Estimates from a network trained on simulations for known or invented materials:

According to ML-r2SCAN on a learned potential's paths, oxygen vacancy migration in Ti₃ZrO₈ in P2, monoclinic (ion charge: -2, path: the easiest) has a migration barrier of 0.94 eV. At the ML-r2SCAN+rVV10 level, CsGeTe₅ in Cm, monoclinic shows an effective mass of electrons of 0.35 m_0. At the ML-r2SCAN level, La₂Rh₃PdP₄ in P4̄m2, tetragonal shows a predicted energy gap of 0.00 eV. According to ML-r2SCAN+rVV10, the (001) surface of MgCdSb₄YBr₈ in Cm, monoclinic has a surface formation energy of 0.10 J/m².